According to ML-r²SCAN, Sc4Ti5Ge4Bi2Sb in P1 has a Fermi-level density of states of 0.461 per eV per atom.
According to ML-r²SCAN, La₄O₃Rh in Pmm2, orthorhombic has a Fermi-level density of states of 0.457 per eV per atom.
According to ML-r²SCAN, W₆Sc₆C in Pm, monoclinic has a Fermi-level density of states of 0.73 per eV per atom.
At the ML-r²SCAN level, Fe₂MgGe in F4̄3m, cubic shows a Fermi-level density of states of 0.510 per eV per atom.
At the ML-r²SCAN level, La₁₁Ni₄Pd₉ in Cmmm, orthorhombic shows a Fermi-level density of states of 0.680 per eV per atom.
According to ML-r²SCAN, InGe4Au in C2/m has a Fermi-level density of states of 0.176 per eV per atom.
According to ML-r²SCAN, Ni6Sb2As in P-62m has a Fermi-level density of states of 0.71 per eV per atom.
At the ML-r²SCAN level, Pd₄Zn₃Si in R3̄m, rhombohedral shows a Fermi-level density of states of 0.342 per eV per atom.
According to ML-r²SCAN, Ga₇Mo₇PdRuO₁₆ in P1̄, triclinic has a Fermi-level density of states of 0.118 per eV per atom.
At the ML-r2SCAN+rVV10 level, Ru₉NbSeO₃ in P4mm, tetragonal shows a Fermi-level density of states of 0.457 per eV per atom.
At the ML-r²SCAN level, Ba₈Pd₅Ga in I4̄, tetragonal shows a Fermi-level density of states of 0.702 per eV per atom.
At the ML-r²SCAN level, Nb₄Cr₅Sn₄W₄ in P3̄m1, trigonal shows a Fermi-level density of states of 0.377 per eV per atom.
At the ML-r²SCAN level, ScIr4Ga3 in P4/mmm shows a Fermi-level density of states of 0.235 per eV per atom.
At the ML-r²SCAN level, W5Co2 in R-3m shows a Fermi-level density of states of 0.605 per eV per atom.
At the ML-r²SCAN level, Ca₃Pt₆Al₂ in Im3̄m, cubic shows a Fermi-level density of states of 0.330 per eV per atom.
According to ML-r²SCAN, YScNi2B2C2 in P4mm has a Fermi-level density of states of 0.189 per eV per atom.
At the ML-r²SCAN level, Zr₄TiZn₃ in P4/mmm, tetragonal shows a Fermi-level density of states of 0.613 per eV per atom.
According to ML-r²SCAN, Zr₃IrY₂ in P3̄m1, trigonal has a Fermi-level density of states of 1.01 per eV per atom.
At the ML-r²SCAN level, Sr₉Mg₆ZnIr₂ in P6̄, hexagonal shows a Fermi-level density of states of 0.78 per eV per atom.
According to ML-r²SCAN, ScCoSi₄Ni₂Sn in P4̄m2, tetragonal has a Fermi-level density of states of 0.319 per eV per atom.
According to ML-r²SCAN, YPd6Au2 in P42/mnm has a Fermi-level density of states of 0.411 per eV per atom.
At the ML-r²SCAN level, SmIn₈Pd₆ in R3̄, rhombohedral shows a Fermi-level density of states of 0.306 per eV per atom.
At the ML-r2SCAN+rVV10 level, FeTa₄S₁₀ in R3m, rhombohedral shows a Fermi-level density of states of 0.357 per eV per atom.
At the ML-r²SCAN level, Au₃Pd in Pnma, orthorhombic shows a Fermi-level density of states of 0.300 per eV per atom.
At the ML-r²SCAN level, Pt12Ga3Ge in P4/mmm shows a Fermi-level density of states of 0.544 per eV per atom.
At the ML-r²SCAN level, YHfNi₂B₂N₂ in P4mm, tetragonal shows a Fermi-level density of states of 0.375 per eV per atom.
At the ML-r²SCAN level, YRuSb in Pnma shows a Fermi-level density of states of 0.367 per eV per atom.
At the ML-r²SCAN level, ZrBa₂Mg₆ in P6/mmm, hexagonal shows a Fermi-level density of states of 0.79 per eV per atom.
At the ML-r²SCAN level, Hf₅AgSe in F4̄3m, cubic shows a Fermi-level density of states of 0.691 per eV per atom.
According to ML-r²SCAN, La₆Ag₆B₂Pd₉W₄ in P1, triclinic has a Fermi-level density of states of 0.484 per eV per atom.
At the ML-r²SCAN level, FeAuSn₄ in I422, tetragonal shows a Fermi-level density of states of 0.411 per eV per atom.
At the ML-r²SCAN level, Rh₅Ag₂Te in I4/mmm, tetragonal shows a Fermi-level density of states of 0.81 per eV per atom.